compound; functional; work of separation without relaxation [J/m^2]
single-layer ZrS₃ contacted by NiSi₂(111); ML-r2SCAN+rVV10; 0.37
single-layer BiOI contacted by Sn(101); ML-r2SCAN+rVV10; 0.27
monolayer BiOCl on Cd(0001); ML-r2SCAN+rVV10; 0.31
single-layer PdSe₂ contacted by Ti(101̄0); ML-r2SCAN+rVV10; 6.58
single-layer h-BN contacted by Pd(110); ML-r2SCAN+rVV10; 0.74
single-layer HfS₂ contacted by Au(111); ML-r2SCAN+rVV10; 0.53
monolayer ZrSe2 on PdTe2; ML-r2SCAN+rVV10; 0.27
single-layer Sb₂Te₃ contacted by NiTe₂; ML-r2SCAN+rVV10; 0.31
single-layer ZrS₃ contacted by Pd(111); ML-r2SCAN+rVV10; 1.81
single-layer GeS contacted by Ga(010); ML-r2SCAN+rVV10; 1.12
monolayer WSe2 on Zn(10-10); ML-r2SCAN+rVV10; 0.40
single-layer MoTe₂ contacted by TaS₂; ML-r2SCAN+rVV10; 0.36
single-layer PtS₂ contacted by Al(110); ML-r2SCAN+rVV10; 1.01
single-layer phosphorene contacted by Ru(101̄1); ML-r2SCAN+rVV10; 4.95
single-layer MoS₂ contacted by Re(0001); ML-r2SCAN+rVV10; 1.61
single-layer ZrS₃ contacted by VN(100); ML-r2SCAN+rVV10; 0.71